Estimates for ideal, clean interfaces

When δ-TaNi<sub>3</sub>(001) on top of MAX-phase Zr<sub>2</sub>InN(0001) is calculated with ML-predicted r2SCAN+rVV10, the W<sub>sep</sub> is 4.75 J/m².
When orthorhombic YSi(111) on top of face-centered cubic Rh(110) is calculated with ML-predicted r2SCAN+rVV10, the W<sub>sep</sub> is 4.1 J/m².
When Pna21 ZnCl2(110) on R-3m KTbS2(10-11) is calculated with ML-predicted r2SCAN+rVV10, the W<sub>sep</sub> is 0.59 J/m².
When Li(110)/Li<sub>2</sub>CO<sub>3</sub>(001) is calculated with ML-predicted r2SCAN+rVV10 (remark: this method failed a lab check: a work of adhesion's change between two substrates), the W<sub>sep</sub> is 0.59 J/m².
We ran ML-predicted r2SCAN+rVV10 on tetragonal PdHg(101) on top of trigonal SiO<sub>2</sub>(10-10) (remark: this method failed a lab check: work of separation) and found that its W<sub>sep</sub> is 1.34 J/m².
When cubic Co<sub>2</sub>MnGa(110) on top of trigonal MgI<sub>2</sub>(01-11) is calculated with ML-predicted r2SCAN+rVV10 (remark: this method failed a lab check: work of separation), the W<sub>sep</sub> is 0.67 J/m².
We ran ML-predicted r2SCAN+rVV10 on cubic YB<sub>6</sub>(110) on top of rhombohedral B(11-20) (remark: this method failed a lab check: work of separation) and found that its W<sub>sep</sub> is 2.5 J/m².
We ran ML-predicted r2SCAN+rVV10 on tetragonal NbAs(001) on top of hexagonal Co(0001) and found that its W<sub>sep</sub> is 4.3 J/m².
When Pm-3m Ti3AlN(100) on I4/mmm SnF4(001) is calculated with ML-predicted r2SCAN+rVV10 (remark: this method failed a lab check: work of separation), the W<sub>sep</sub> is 4.1 J/m².
When tetragonal BaNb<sub>4</sub>O<sub>6</sub>(001) on top of hexagonal MnSb(10-10) is calculated with ML-predicted r2SCAN+rVV10, the W<sub>sep</sub> is 0.71 J/m².
We ran ML-predicted r2SCAN+rVV10 on cubic ZrO<sub>2</sub>(111) on top of α-GaF<sub>3</sub>(0001) and found that its W<sub>sep</sub> is 1.34 J/m².
When monoclinic CoGe(110) on top of cubic LaH<sub>2</sub>(111) is calculated with ML-predicted r2SCAN+rVV10, the W<sub>sep</sub> is 2.18 J/m².
We ran ML-predicted r2SCAN+rVV10 on cubic CsPbCl<sub>3</sub>(100) on top of cubic FeS<sub>2</sub>(100) and found that its W<sub>sep</sub> is 0.62 J/m².
When rhombohedral Sb<sub>2</sub>Te<sub>2</sub>Se(0001) on top of ε-GaSe(0001) is calculated with ML-predicted r2SCAN+rVV10, the W<sub>sep</sub> is 0.21 J/m².
When cubic ScPdSb(100) on top of cubic ZnSe<sub>2</sub>(100) is calculated with ML-predicted r2SCAN+rVV10, the W<sub>sep</sub> is 1.35 J/m².
We ran ML-predicted r2SCAN+rVV10 on rhombohedral InF<sub>3</sub>(0001) on top of rhombohedral MgPdF<sub>6</sub>(0001) and found that its W<sub>sep</sub> is 0.77 J/m².
When tetragonal Hf<sub>3</sub>Si<sub>2</sub>(110) on top of hexagonal LaGa<sub>2</sub>(0001) is calculated with ML-predicted r2SCAN+rVV10, the W<sub>sep</sub> is 3.41 J/m².
We ran ML-predicted r2SCAN+rVV10 on R-3c InF3(10-14) on F-43m SiC(111)A and found that its W<sub>sep</sub> is 2.96 J/m².
When Fm-3m Pt(100) on C2/m CuAl(001) is calculated with ML-predicted r2SCAN+rVV10, the W<sub>sep</sub> is 5.7 J/m².
When L12-ordered CuAu<sub>3</sub>(100) on top of cubic LuMg(100) is calculated with ML-predicted r2SCAN+rVV10, the W<sub>sep</sub> is 4.17 J/m².
We ran ML-predicted r2SCAN+rVV10 on P-6m2 TaN(10-10) on P63/mmc Tc(10-10) and found that its W<sub>sep</sub> is 2.94 J/m².
We ran ML-predicted r2SCAN+rVV10 on α-Co<sub>2</sub>Si(100) on top of t-HfO<sub>2</sub>(100) (remark: this method failed a lab check: work of separation) and found that its W<sub>sep</sub> is 2.14 J/m².
We ran ML-predicted r2SCAN+rVV10 on hexagonal HfB<sub>2</sub>(11-20) on top of body-centered cubic W(110) and found that its W<sub>sep</sub> is 5.03 J/m².
When Cmcm TiSi2(010) on Fm-3m Rh(111) is calculated with ML-predicted r2SCAN+rVV10, the W<sub>sep</sub> is 5.12 J/m².
We ran ML-predicted r2SCAN+rVV10 on Sr(001) on HfO2(001) (tetragonal zirconia structure) (remark: this method failed a lab check: a work of adhesion's change between two substrates) and found that its W<sub>sep</sub> is 1.15 J/m².
We ran ML-predicted r2SCAN+rVV10 on L12-ordered CuAu<sub>3</sub>(100) on top of orthorhombic CuSe<sub>2</sub>(001) and found that its W<sub>sep</sub> is 1.82 J/m².
We ran ML-predicted r2SCAN+rVV10 on orthorhombic Ag<sub>3</sub>Sn(100) on top of rhombohedral Ga<sub>3</sub>PO<sub>7</sub>(11-20) (remark: this method failed a lab check: work of separation) and found that its W<sub>sep</sub> is 1.59 J/m².
We ran ML-predicted r2SCAN+rVV10 on B2 NdZn(111) on top of hexagonal Ho(0001) and found that its W<sub>sep</sub> is 2.46 J/m².
When P63/mmc Cd(10-10) on Pm-3n V3Sn(110) is calculated with ML-predicted r2SCAN+rVV10, the W<sub>sep</sub> is 2.87 J/m².
When orthorhombic LaRhO<sub>3</sub>(100) on top of orthorhombic Sn<sub>2</sub>S<sub>3</sub>(101) is calculated with ML-predicted r2SCAN+rVV10, the W<sub>sep</sub> is 0.86 J/m².
When Cu(001) on YF3(001) (β-YF3 structure) is calculated with ML-predicted r2SCAN+rVV10 (remark: this method failed a lab check: a work of adhesion's change between two substrates), the W<sub>sep</sub> is 0.67 J/m².
We ran ML-predicted r2SCAN+rVV10 on hexagonal MnSb(10-11) on top of tetragonal MoSi<sub>2</sub>(101) and found that its W<sub>sep</sub> is 2.32 J/m².